Estimated by a model fitted to DFT

- theta-aluminium oxide, defect pair of Ba incorporated on the Al sublattice and B incorporated on the Al sublattice: estimated DFT-HSE06 (remark: shallow levels aren't counted) (0/-) CTL below the CBM 4.59 eV